Estimates for ideal, clean interfaces

We ran ML-estimated r2SCAN+rVV10 on Pm-3m MgAu(110) on Pnma Co2Si(100) and found that its separation work is 2.8 J m-2.

When the NiSb(10-11) [P63/mmc]/SnF4(001) [I4/mmm] interface is calculated with ML-estimated r2SCAN+rVV10 (remark: this method failed a lab check: work of separation), the separation work is 0.59 J m-2.

When the Tm(0001) [P63/mmc]/SrF2(111) [Fm-3m] interface is calculated with ML-estimated r2SCAN+rVV10 (remark: this method failed a lab check: work of separation), the separation work is 0.87 J m-2.

We ran ML-estimated r2SCAN+rVV10 on the Y2C(10-14) [R-3m]/Cs2S3(110) [Cmc21] interface (remark: this method failed a lab check: work of separation) and found that its separation work is 1.51 J m-2.

We ran ML-estimated r2SCAN+rVV10 on the MoTe2(0001) [P63/mmc]/Nd2O2Se(0001) [P-3m1] interface and found that its separation work is 0.38 J m-2.

When the BaMoO4(001) [I41/a]/KTaO3(110) [Pm-3m] interface is calculated with ML-estimated r2SCAN+rVV10, the separation work is 0.82 J m-2.

We ran ML-estimated r2SCAN+rVV10 on the KTaO3(110) [Pm-3m]/Bi2GeO5(110) [Cmc21] interface and found that its separation work is 1.14 J m-2.

We ran ML-estimated r2SCAN+rVV10 on the NiS(11-20) [R3m]/V8N(100) [P42/mnm] interface and found that its separation work is 4.42 J m-2.

When K(110) bonded to Sc2O3(110) is calculated with ML-estimated r2SCAN+rVV10 (remark: this method failed a lab check: a work of adhesion's change between two substrates), the ideal work of separation (W_sep) is 0.58 J m-2.

We ran ML-estimated r2SCAN+rVV10 on P63/mmc Ru(10-10) on Pmmm KAuO2(010) (remark: this method failed a lab check: work of separation) and found that its separation work is 0.51 J m-2.

When the Ag(110) [Fm-3m]/InGaO3(0001) [P63/mmc] interface is calculated with ML-estimated r2SCAN+rVV10 (remark: this method failed a lab check: work of separation), the separation work is 0.91 J m-2.

We ran ML-estimated r2SCAN+rVV10 on the Cu(110) [Fm-3m]/Mo3B2(201) [P4/mbm] interface and found that its separation work is 3.85 J m-2.

When Pm-3m LaAlO3(110) on P21/c Sr2B2O5(100) is calculated with ML-estimated r2SCAN+rVV10, the separation work is 1.22 J m-2.

When Pm-3m TmAu(110) on P63/mmc InSe(0001) is calculated with ML-estimated r2SCAN+rVV10 (remark: this method failed a lab check: work of separation), the separation work is 1.13 J m-2.

We ran ML-estimated r2SCAN+rVV10 on AgMg(110) bonded to Li2O(110) (remark: this method failed a lab check: a work of adhesion's change between two substrates) and found that its ideal work of separation (W_sep) is 1.15 J m-2.

When P63/mmc Hf(10-11) on Fm-3m NdSe(100) is calculated with ML-estimated r2SCAN+rVV10, the separation work is 1.93 J m-2.

When the TiIr3(111) [Pm-3m]/RuAs2(001) [Pnnm] interface is calculated with ML-estimated r2SCAN+rVV10 (remark: this method failed a lab check: work of separation), the separation work is 3.51 J m-2.

When the Pt6Si5(001) [P21/m]/NiAs(10-10) [P63/mmc] interface is calculated with ML-estimated r2SCAN+rVV10, the separation work is 1.88 J m-2.

When the HfS3(001) [P21/m]/TaON(100) [P21/c] interface is calculated with ML-estimated r2SCAN+rVV10, the separation work is 0.35 J m-2.

When AgMg(110) bonded to α-cristobalite-type SiO2(001) is calculated with ML-estimated r2SCAN+rVV10 (remark: this method failed a lab check: a work of adhesion's change between two substrates), the ideal work of separation (W_sep) is 1.86 J m-2.

When the ScRh3(100) [Pm-3m]/GeS(001) [Pnma] interface is calculated with ML-estimated r2SCAN+rVV10 (remark: this method failed a lab check: work of separation), the separation work is 2.48 J m-2.

We ran ML-estimated r2SCAN+rVV10 on the Hf3Ge2(100) [P4/mbm]/CuSbS2(100) [Pnma] interface (remark: this method failed a lab check: work of separation) and found that its separation work is 2.92 J m-2.

We ran ML-estimated r2SCAN+rVV10 on RuAl(110) bonded to Zr-ended ZrB2(0001) (remark: this method has passed no lab check, and failed one on pairs that react) and found that its ideal work of separation (W_sep) is 4.71 J m-2.

We ran ML-estimated r2SCAN+rVV10 on Pm-3m PdCu3(111) on P63/mmc SrAgP(0001) (remark: this method failed a lab check: work of separation) and found that its separation work is 1.79 J m-2.

We ran ML-estimated r2SCAN+rVV10 on the Ta3AlC2(0001) [P63/mmc]/ZrSi(111) [Cmcm] interface and found that its separation work is 4.35 J m-2.

When the Nb3Pt(100) [Pm-3n]/MgWO4(110) [P2/c] interface is calculated with ML-estimated r2SCAN+rVV10 (remark: this method failed a lab check: work of separation), the separation work is 2.17 J m-2.

When the MoSi2(110) [I4/mmm]/Pt3Ge2(101) [Pnma] interface is calculated with ML-estimated r2SCAN+rVV10, the separation work is 2.79 J m-2.

We ran ML-estimated r2SCAN+rVV10 on Sc(0001) bonded to ZnF2(110) (remark: this method failed a lab check: a work of adhesion's change between two substrates) and found that its ideal work of separation (W_sep) is 3.04 J m-2.

When the Ba2ZnBi2(010) [Ibam]/ZnWO4(110) [P2/c] interface is calculated with ML-estimated r2SCAN+rVV10, the separation work is 1.09 J m-2.

When the Pd(111) [Fm-3m]/SrSb2O6(11-20) [P-31m] interface is calculated with ML-estimated r2SCAN+rVV10 (remark: this method failed a lab check: work of separation), the separation work is 1.44 J m-2.

When the Ag3Sn(001) [Pmmn]/CaHBr(001) [P4/nmm] interface is calculated with ML-estimated r2SCAN+rVV10 (remark: this method failed a lab check: work of separation), the separation work is 0.27 J m-2.

When the Li2S(110) [Fm-3m]/SrF2(110) [Fm-3m] interface is calculated with ML-estimated r2SCAN+rVV10, the separation work is 0.89 J m-2.